# Surrogate-model predictions for materials that may not exist (not calculations)

We ran ML-r²SCAN on a CoZn4(101) slab (I4/m) and found that its surface energy is 1.34 J/m2.
When Si0.55La0.45O1.78 glass is calculated with ML-r²SCAN (remark: a learned potential made the glass), the formation energy is -3.32 eV/atom.
When Dy on Ac's site in Ac2Se3 (Fddd) (in the growth that favours it most) is calculated with ML-r2SCAN+rVV10 with HSE06 band edges (remark: further charges may be stable), the formation energy with Fermi level in mid gap is 0.26 eV.
We ran ML-r²SCAN on the interface between TiCu and AlGaSb2(110) and found that its interface energy is 0.26 J/m².
We ran ML-r2SCAN, quasi-harmonic to first order on Mn2Si (I4/mcm) and found that its mean linear thermal expansion at 300 K by r2SCAN is 13.8 10⁻⁶/K.
When silver indium selenide (110)/tantalum borate (110) is calculated with ML-r2SCAN+rVV10 (remark: this method failed a lab check), the work of separation is 0.50 J/m².
When Pd72AuSi23 (P1) is calculated with ML-r²SCAN, the plasma frequency is 2.49 eV.
When a neutral vacant oxygen site (VO) in Mg2O5W (C2/m) (μ_O at the O-rich limit) is calculated with ML-r²SCAN, the defect formation energy is 5.07 eV.
We ran ML-r2SCAN+U on MgNi7Sn24O48 (C2) and found that its bulk modulus is 135 GPa.
We ran ML-r2SCAN+rVV10 with HSE06 band edges on a hafnium diselenide (0001)/gallium arsenide (100) junction, lattice match 2 and found that its valence offset (film less substrate) is -0.88 eV.
We ran ML-r2SCAN and r2SCAN+rVV10 on Cs2P2O6 (Immm) and found that its electronic permittivity is 2.33.
We ran ML-r²SCAN on AlGaO4Zn (Pnma) (T/K = 300) and found that its isotopically pure lattice thermal conductivity is 8.0 W/(m K).
We ran ML-r²SCAN on Zr4PS5 (P1) and found that its energy of formation is -1.75 eV/atom.
We ran ML-r2SCAN+rVV10 on a Mg2O2S5Zn5(112) slab (I-42d) (from the bulk band edges) and found that its ionization energy is 6.27 eV.
When a double perovskite Ca2O6ScTa(10-1) slab is calculated with ML-RPBE, the adsorption energy of CO by RPBE is -0.43 eV.
When the sulfur self-interstitial (S_i) in Ba2LaNpS6 (P2_1/c) (defect formation energy minimized over growth conditions) is calculated with ML-r2SCAN with HSE06 band edges (remark: further charges may be stable), the formation energy with Fermi level in mid gap is 0.90 eV.
When Ta5As4 on InAlAs2(001) is calculated with ML-r²SCAN, the interface energy is 1.08 J/m².
We ran ML-r²SCAN on Si0.42Sr0.39Mg0.19O1.42 glass (remark: a learned potential made the glass) and found that its formation energy is -3.12 eV/atom.
When C2/m CuAl(001) on R-3m RbLaS2(0001) is calculated with ML-r2SCAN+rVV10 (remark: this method failed a lab check), the work of separation is 0.29 J/m².
We ran ML-r2SCAN with HSE06's shift on boron titanium oxynitride glass (B0.75Ti0.25O0.813N0.542) (remark: a learned potential made the glass; this method failed a lab check) and found that its predicted Tauc gap is 3.52 eV.
We ran ML-r²SCAN on amorphous Co78Zr22 (remark: a learned potential made the glass; the modulus is about 15% above a fully relaxed glass's) and found that its Young's modulus is 133 GPa.
We ran ML-r²SCAN on As2Cd3Sr (C2/m) and found that its phonon-limited resistivity at 300 K is 88 μΩ cm.
We ran ML-HSE06 with spin–orbit coupling on the AlAsP (P fraction 0.4375)–In0.6875Ga0.3125As0.25P0.75 heterointerface, pseudomorphic on GaAs(001) (remark: this method failed a lab check) and found that its hole barrier from the first layer into the second is -0.49 eV.
We ran ML-r²SCAN on an Ag6S7Se10Sn6Zr3(101) slab (I-42m) and found that its surface energy is 0.26 J/m2.